Surrogate-model predictions

Calculations on Hf3Ge2 (100) on β-W (100) with ML-estimated r²SCAN+rVV10 yield a work of separation of 4.91 J/m².
With ML-estimated r²SCAN+rVV10, we obtain for V3B4 (001) on hexagonal NbN (10-10) a work of separation of 5.37 J/m².
With ML-estimated r²SCAN+rVV10, we obtain for Gd2Sn2O7 (110) on LaOF (100) a work of separation of 0.92 J/m².
Calculations on NiAl (110)/wurtzite-structured GaN (11−20) with ML-estimated r²SCAN+rVV10 (remark: this method failed its lab check) yield a work of separation of 1.63 J/m².
With ML-estimated r²SCAN+rVV10, we obtain for LiZn (111) on Th (111) a work of separation of 1.53 J/m².
With ML-estimated r²SCAN+rVV10, we obtain for Ag2SO4 (001) on CuInSe2 (103) a work of separation of 0.92 J/m².
With ML-estimated r²SCAN+rVV10, we obtain for Au (100) on Ag (111) a work of separation of 2.38 J/m².
With ML-estimated r²SCAN+rVV10, we obtain for RuAl(110) on Si3N4(0001) (α-silicon nitride structure) (remark: this method failed its lab check) a work of separation of 2.21 J/m².
With ML-estimated r²SCAN+rVV10, we obtain for Ti2AlC (0001) on LaMg2 (110) a work of separation of 2.54 J/m².
Calculations on β-W (110) on BaI2 (100) with ML-estimated r²SCAN+rVV10 (remark: this method failed a lab check: work of separation) yield a work of separation of 0.88 J/m².
Calculations on AgAlSe2 (103) on InP (110) with ML-estimated r²SCAN+rVV10 yield a work of separation of 0.7 J/m².
Calculations on Fm-3m Cu(110) on Pmc21 AlGaN2(100) [wurtzite (11-20)] with ML-estimated r²SCAN+rVV10 (remark: this method failed a lab check: work of separation) yield a work of separation of 1.88 J/m².
Calculations on I4/m Ti5Se4(100) on Im-3m Mo(100) with ML-estimated r²SCAN+rVV10 yield a work of separation of 2.7 J/m².
Calculations on CoB (210) on VIr3 (110) with ML-estimated r²SCAN+rVV10 yield a work of separation of 4.76 J/m².
With ML-estimated r²SCAN+rVV10, we obtain for AgScO2 (11-20) on ZnSiO3 (110) a work of separation of 1.22 J/m².
With ML-estimated r²SCAN+rVV10, we obtain for Ta4AlC3 (0001) on NbPd3 (112) a work of separation of 4.64 J/m².
With ML-estimated r²SCAN+rVV10, we obtain for LaPb3 (110) on Ti3O (10-11) a work of separation of 2.51 J/m².
With ML-estimated r²SCAN+rVV10, we obtain for TiB2 (10-12) on tetragonal GeO2 (100) (remark: this method failed a lab check: work of separation) a work of separation of 2.34 J/m².
With ML-estimated r²SCAN+rVV10, we obtain for Ti5Si3 (10-10) on Nd2O3 (0001) (remark: this method failed a lab check: work of separation) a work of separation of 2.09 J/m².
With ML-estimated r²SCAN+rVV10, we obtain for YFeO3 (100) on GeSe (001) a work of separation of 0.77 J/m².
Calculations on P213 PtAl(110) on Fm-3m LaS(100) with ML-estimated r²SCAN+rVV10 yield a work of separation of 2.03 J/m².
Calculations on KCl (110) on ZnSnF6 (01-12) with ML-estimated r²SCAN+rVV10 yield a work of separation of 0.5 J/m².
Calculations on Y (0001)/scheelite-structured CaMoO4 (112) with ML-estimated r²SCAN+rVV10 (remark: this method failed a lab check: a work of adhesion's change between two substrates) yield a work of separation of 2.96 J/m².
Calculations on Fm-3m Au(100) on P4/mmm CoPt(001) with ML-estimated r²SCAN+rVV10 yield a work of separation of 3.52 J/m².
With ML-estimated r²SCAN+rVV10, we obtain for AlB2-type YSi2 (10-10) on Mo3B2 (100) a work of separation of 4.09 J/m².
With ML-estimated r²SCAN+rVV10, we obtain for Na(110) on MgF2(110) (rutile structure) (remark: this method failed a lab check: a work of adhesion's change between two substrates) a work of separation of 0.5 J/m².
With ML-estimated r²SCAN+rVV10, we obtain for HfGe2 (021) on Fe3Si (110) a work of separation of 2.84 J/m².
With ML-estimated r²SCAN+rVV10, we obtain for AlB2-type YSi2 (10-11) on MgAu (111) a work of separation of 1.76 J/m².
With ML-estimated r²SCAN+rVV10, we obtain for cubic CdSe (110) on BiSe2 (100) a work of separation of 0.73 J/m².
With ML-estimated r²SCAN+rVV10, we obtain for Bi (01-12) on Ir (111) a work of separation of 2.6 J/m².
Calculations on Na (100) on TaO2 (100) with ML-estimated r²SCAN+rVV10 yield a work of separation of 0.89 J/m².
Calculations on FeNi3 (100) on B (10-11) with ML-estimated r²SCAN+rVV10 (remark: this method failed a lab check: work of separation) yield a work of separation of 4.69 J/m².